However they are worded, all statements below give machine-learned estimates of the named method's results, not calculations or measurements. Some random noise has been added.

With exchange and correlation described by surrogate r2SCAN, the segregation energy (energy change on moving the dopant from inside the semiconductor to its most stable interface site) for Te at a site normally held by Si where TiSe (relaxed from COD 1538229) meets Si(001) (remark: an idealized interface) is -2.9 eV.
The relaxed work of separation obtained with surrogate r2SCAN+rVV10 for the Ag(111)/GeO2(101) (rutile structure) boundary decorated with H at a dose of 3.2e14 cm^-2 (remark: this method failed a lab check: a work of adhesion's change between two substrates) is about 0.7 J/m².
For an interstitial S atom trapped by a dopant-vacancy complex of composition Al4V in silicon (remark: all defects neutral), surrogate HSE06 gives the incremental interstitial binding energy as 6.4 eV.
For a defect pair in SiGe (F-43m) with one Al atom in place of a host Ge atom next to an interstitial Zn atom, the association energy (energy released on pairing, with all species neutral) at the surrogate HSE06 level of theory is about 1.4 eV.
The surrogate r2SCAN+rVV10 work of separation (relaxed separated slabs minus the joined interface, per unit area, with the impurity on its preferred side) for Sr-ended SrZrO3(101) (orthorhombic perovskite structure) coated with Cu(111), with B at 0.17 monolayer coverage at the boundary (remark: this method failed a lab check: a work of adhesion's change between two substrates) is 1.74 J/m².
Q: What is the surrogate r2SCAN dopant segregation energy (best interface site relative to the semiconductor interior, negative if the interface is preferred) for substitutional In on the Si site at the boundary between Si(110) and a film of TaNi2Ga (remark: an idealized interface)? A: about -1.48 eV.
The surrogate r2SCAN result for the dopant segregation energy of an interface between PtGe2 (CaCl2 type) and Si(110) containing the Cu interstitial (remark: an idealized interface) is about -1.18 eV.
The neutral-pair binding energy that surrogate HSE06 assigns to Ga at a site normally held by Ti directly beside the Al interstitial in anatase TiO2 is about 3.7 eV.
[surrogate r2SCAN] The relaxed adhesion energy (work per area to split the interface, minimized over which surface keeps the impurity) for an interface holding 1.1e15 C atoms per square centimetre between Zn(0001) and rutile-type SiO2(100) (remark: not checked against measurements) is 0.01 J/m².
